Estimates, from a fitted model

For each compound: ML-estimated thermal conductivity [W/(cm K)]; ML-estimated Debye temperature [K]; ML-estimated hardness [HV]; ML-estimated T_m [K]
BiRbTe₂ is 0.0068 157 77 1000
CeNi₂Bi₂ is 0.085 189 263 1300
OPrSbSe₂ is 0.0144 213 209 1300
Sr(HO)₂ (P-3m1, No. 164) is 0.085 335 271 1000
Lu₄Ti₃Se₁₂ is 0.0095 219 256 1500
Sc₄CrTe₈ is 0.0110 218 235 1400
Tl₃GaSe₃ is 0.00379 128 88 770
InCu0.495Te2Co0.055Ag0.4 is 0.0153 177 164 980
HoLu₄TaTi₃O₁₆ is 0.0151 445 1117 2200
CsK₂I₃ is 0.0117 115 12.3 870
H₇OsBr₅O₇ is 0.0148 167 97 340
IrAgS is 0.0247 206 193 1300
DyYSb is 0.095 251 287 2200
Li₃AsO₃ is 0.0241 449 303 1000
CsNa₂I₃ is 0.0067 132 22.5 820
Co₃As₂S₆ (P-31c, No. 163) is 0.0343 336 363 1100
CuAuS is 0.0117 171 96 1100
YPtSn is 0.181 264 500 2000
MgCdSn₂As₄ is 0.0359 244 361 1000
Pr₂S₁₁W₄ is 0.0322 279 413 1700
SnCo₂Te₂ is 0.0369 216 289 1100
CdSi₀.₉₅Ge₀.₀₅Se₃ (R-3, No. 148) is 0.0101 205 223 1100
Zn(PF₆)₂ is 0.0144 268 196 360
LuAl₃(BO₃)₄ is 0.073 708 1485 1600